Crystal  Space group  System  Functional  Remark  Result
tetragonal In<sub>2</sub>Ir<sub>4</sub>Na  I4/mcm  -  ML-DFT-r2SCAN  -  rigidity modulus 48.7 GPa
Ba8Pd3Ag  Pmm2  (001) surface  ML-r²SCAN+rVV10  -  WF 2.43 eV
triclinic Ga<sub>4</sub>Fe<sub>5</sub>Cd<sub>3</sub>S<sub>16</sub>(100)  P1  -  an ML model of the study of adsorption in HSE06 (starting from r²SCAN's structures)  -  hybrid-DFT (HSE06) adsorption energy for *O 1.75 eV
Pb<sub>0.5</sub>Sr<sub>0.5</sub>SnO<sub>3</sub>/KTaO<sub>3</sub> grown on NaNbO<sub>3</sub>(001)  -  -  an ML model of a dielectric-dependent hybrid + spin-orbit coupling  this method failed a lab check  valence-band offset (Sr<sub>0.5</sub>Pb<sub>0.5</sub>SnO<sub>3</sub> minus KTaO<sub>3</sub>) 0.93 eV
rhombohedral Sr<sub>2</sub>NH(11-20)  R-3m  from the bulk band edges  ML-DFT-HSE06  -  ionization energy 3.07 eV
Pt in Ir at 600 K  -  -  ML-DFT-r2SCAN  -  ΔG<sub>seg</sub> (bulk → GB) -0.32 eV
Nb<sub>4</sub>N<sub>5</sub>/diamond(110) contact  -  -  ML-DFT-r2SCAN  -  areal energy density of the interface 4.38 J m-2
Na9Ag3AlNb3O16  R3m  neutral O vacancy, O-rich  ML-r²SCANh  -  defect formation enthalpy ΔH<sub>f</sub> 1.11 eV